Machine-learning estimates, not calculations

Q: What does ML-r²SCAN+rVV10 give for P63mc CdS(10-10) on R-3m RbYS2(11-20)?
A: The work per unit area to separate the interface into two free surfaces is 0.7 J/m^2.

Q: What does ML-r²SCAN+rVV10 give for Nb₃Au(100) (Pm3̄n) deposited on CaNb₂O₆(010) (Pbcn) (remark: this method failed a lab check: work of separation)?
A: The work per unit area to separate the interface into two free surfaces is 2.2 J/m^2.

Task: estimate the ML-r²SCAN+rVV10 result for CrB₄(100) (Pnnm) deposited on AgScSe₂(101̄0) (P3̄m1) (remark: this method failed a lab check: work of separation).
Answer: work per unit area to separate the interface into two free surfaces 2.4 J/m^2

Q: What does ML-r²SCAN+rVV10 give for IrSb₃(110) (Im3̄) deposited on YNiBi(110) (F4̄3m)?
A: The work per unit area to separate the interface into two free surfaces is 2 J/m^2.

Task: estimate the ML-r²SCAN+rVV10 result for Nb₅Si₃(110) (I4/mcm) deposited on YB₂(101̄1) (P6/mmm).
Answer: work per unit area to separate the interface into two free surfaces 3.2 J/m^2

Q: What does ML-r²SCAN+rVV10 give for LaRh(010) (Cmcm) deposited on CoSi(100) (P2₁3)?
A: The work per unit area to separate the interface into two free surfaces is 2.3 J/m^2.

Task: estimate the ML-r²SCAN+rVV10 result for VB(111) (Cmcm) deposited on Y₅Ge₃(0001) (P6₃/mcm).
Answer: work per unit area to separate the interface into two free surfaces 2.7 J/m^2

Q: What does ML-r²SCAN+rVV10 give for TaAs(103) (I4₁md) deposited on GeAsSe(001) (Pnna) (remark: this method failed a lab check: work of separation)?
A: The work per unit area to separate the interface into two free surfaces is 0.3 J/m^2.

Q: What does ML-r²SCAN+rVV10 give for YSi(010) (Cmcm) deposited on BN(0001) (P6₃/mmc) (remark: this method failed a lab check: work of separation)?
A: The work per unit area to separate the interface into two free surfaces is 0.4 J/m^2.

Q: What does ML-r²SCAN+rVV10 give for Pd₃Te₂(110) (Cmcm) deposited on Ni₃Sn₄(100) (C2/m)?
A: The work per unit area to separate the interface into two free surfaces is 2.5 J/m^2.

Task: estimate the ML-r²SCAN+rVV10 result for Au(111) (Fm3̄m) deposited on NiAl(111) (Pm3̄m).
Answer: work per unit area to separate the interface into two free surfaces 3 J/m^2

Q: What does ML-r²SCAN+rVV10 give for SrPd₂(111) (Fd3̄m) deposited on Sb₂Te(0001) (P3̄m1)?
A: The work per unit area to separate the interface into two free surfaces is 1.3 J/m^2.

Task: estimate the ML-r²SCAN+rVV10 result for R-3m Bi(01-12) on Fm-3m ZrN(100).
Answer: work per unit area to separate the interface into two free surfaces 1.4 J/m^2

Task: estimate the ML-r²SCAN+rVV10 result for LuMg(100) (Pm3̄m) deposited on MgSiAs₂(101) (I4̄2d) (remark: this method failed a lab check: work of separation).
Answer: work per unit area to separate the interface into two free surfaces 2.8 J/m^2

Task: estimate the ML-r²SCAN+rVV10 result for LiZn(100) (Fd3̄m) deposited on Ag(111) (Fm3̄m).
Answer: work per unit area to separate the interface into two free surfaces 1.8 J/m^2

Q: What does ML-r²SCAN+rVV10 give for PrCuS₂(001) (P2₁/c) deposited on CuSbS₂(001) (Pnma)?
A: The work per unit area to separate the interface into two free surfaces is 0.5 J/m^2.